Surrogate-model predictions

At the surrogate r²SCAN+rVV10 level, orthorhombic Sr2Sn(100) with an orthorhombic Ru5Si3(010) overlayer (remark: this method failed a lab check: work of separation) shows a W_sep of 1.92 J/m^2. At the surrogate r²SCAN+rVV10 level, hexagonal PdTe(10-10) with a hexagonal TaSi2(10-10) overlayer shows a W_sep of 2.1 J/m^2.